# Estimates from a network trained on simulations for real and hypothetical materials

We ran ML-GGA-PBEsol on Fe1 Rh3 (space group Pm-3m) and found that its phonon-limited resistivity at 300 K is 15.5 μΩ cm.

When Hf5Sc6N8 (space group R-3) is calculated with ML-r²SCAN, the phonon-limited resistivity at 300 K is 35.0 μΩ cm.

We ran ML-r²SCAN on Ac1 Ca1 In2 (space group Cmcm) and found that its phonon-limited resistivity at 300 K is 60 μΩ cm.

We ran ML-r²SCAN on ZrMnRh2 (space group I4/mmm) and found that its phonon-limited resistivity at 300 K is 17.0 μΩ cm.

When Ni1 Pd3 Tb1 (space group Cmmm) is calculated with ML-r²SCAN, the phonon-limited resistivity at 300 K is 18.8 μΩ cm.

We ran ML-r²SCAN on Cu4 Na1 Se3 (space group P63/mmc) and found that its phonon-limited resistivity at 300 K is 62 μΩ cm.

We ran ML-r²SCAN on Sc3BiAs2 (space group P-3m1) and found that its phonon-limited resistivity at 300 K is 25.2 μΩ cm.

When Fe2 Ge1 Ni1 Sc3 (space group Immm) is calculated with ML-GGA-PBEsol, the phonon-limited resistivity at 300 K is 69 μΩ cm.

When Pd8 Pr1 Y3 (space group Ia-3d) is calculated with ML-r²SCAN, the phonon-limited resistivity at 300 K is 18.0 μΩ cm.

When V6Ga15FeRh18 (space group P21/c) is calculated with ML-GGA-PBEsol, the phonon-limited resistivity at 300 K is 61 μΩ cm.

We ran ML-r²SCAN on O3 Pb30 Re10 Te20 (space group P4/mmm) and found that its phonon-limited resistivity at 300 K is 156 μΩ cm.

We ran ML-PBEsol with spin–orbit coupling on Bi2 In2 Sb2 Sn3 (space group C2/m) and found that its phonon-limited resistivity at 300 K is 32.9 μΩ cm.

We ran ML-r²SCAN on Al1 Ga1 In3 Nb8 Sr1 (space group P1) and found that its phonon-limited resistivity at 300 K is 108 μΩ cm.

When Fe1 Si2 Y2 (space group C2/m) is calculated with ML-r²SCAN, the phonon-limited resistivity at 300 K is 116 μΩ cm.

When Y2MgGe2 (space group Amm2) is calculated with ML-r²SCAN, the phonon-limited resistivity at 300 K is 42.4 μΩ cm.

When Sc3InN (space group Pm-3m) is calculated with ML-r²SCAN, the phonon-limited resistivity at 300 K is 21.0 μΩ cm.